# Properties predicted by machine learning for materials that may not exist

According to ML-r²SCAN+rVV10 with HSE06 band edges, a cubic Co2MnSi(111)/hexagonal CdSe(10-10) Schottky contact (remark: this method failed a lab check) has an E_c − E_F at the interface of -0.04 eV.

At the ML-r²SCAN+rVV10 with HSE06 band edges level, a D03 LaMg3(110)/tetragonal HfO2(001) Schottky contact (remark: this method failed a lab check) shows an E_c − E_F at the interface of 1.31 eV.

At the ML-r²SCAN+rVV10 with HSE06 band edges level, Pm-3m FeNi3(100) on I-42m Cu2ZnGeSe4(001), fit 2 (remark: this method failed a lab check) shows an E_c − E_F at the interface of 0.33 eV.

At the ML-r²SCAN+rVV10 with HSE06 band edges level, P21/m Ir4Si5(100) on Pnma SrHfO3(010) (remark: this method failed a lab check) shows an E_c − E_F at the interface of 1.72 eV.

According to ML-r²SCAN+rVV10 with HSE06 band edges, a rhombohedral Bi3Se4(0001)/tetragonal CaMoO4(112) Schottky contact (remark: this method failed a lab check) has an E_c − E_F at the interface of 1.13 eV.

According to ML-r²SCAN+rVV10 with HSE06 band edges, a cubic TiRu(110)/cubic SiC2N4(110) Schottky contact (remark: this method failed a lab check) has an E_c − E_F at the interface of 2.79 eV.

According to ML-r²SCAN+rVV10 with HSE06 band edges, Fm-3m Co(100) on I41/a BaAu2O4(112) (remark: this method failed a lab check) has an E_c − E_F at the interface of 1.33 eV.

At the ML-r²SCAN+rVV10 with HSE06 band edges level, an orthorhombic Nb3B4(001)/rhombohedral Sb2Te3(0001) Schottky contact (remark: this method failed a lab check) shows an E_c − E_F at the interface of -0.17 eV.

At the ML-r²SCAN+rVV10 with HSE06 band edges level, a L10 MnPt(110)/tetragonal AlInP2(112) [zincblende (110)] Schottky contact (remark: this method failed a lab check) shows an E_c − E_F at the interface of 0.95 eV.

At the ML-r²SCAN+rVV10 with HSE06 band edges level, a cubic TmMg(110)/fluorite CaF2(110) Schottky contact (remark: this method failed a lab check; 4f levels left out) shows an E_c − E_F at the interface of 1.55 eV.

According to ML-r²SCAN+rVV10 with HSE06 band edges, P63/mmc Ti(0001) on P4/nmm LaSF(001) (remark: this method failed a lab check) has an E_c − E_F at the interface of -0.32 eV.

According to ML-r²SCAN+rVV10 with HSE06 band edges, an orthorhombic YGe3(001)/cubic ZnSe(110) Schottky contact (remark: this method failed a lab check) has an E_c − E_F at the interface of 0.88 eV.

At the ML-r²SCAN+rVV10 with HSE06 band edges level, a cubic MgAg(110)/cubic C(110) Schottky contact (remark: this method failed a lab check) shows an E_c − E_F at the interface of 4.20 eV.

According to ML-r²SCAN+rVV10 with HSE06 band edges, a rutile RuO2(100)/hexagonal GaN(10-10) Schottky contact (remark: this method failed a lab check) has an E_c − E_F at the interface of 1.94 eV.

According to ML-r²SCAN+rVV10 with HSE06 band edges, a cubic YB6(110)/trigonal SrZn2P2(0001) Schottky contact (remark: this method failed a lab check) has an E_c − E_F at the interface of 0.60 eV.

According to ML-r²SCAN+rVV10 with HSE06 band edges, a delafossite PtCoO2(0001)/cubic Ge(100) Schottky contact (remark: this method failed a lab check) has an E_c − E_F at the interface of 0.57 eV.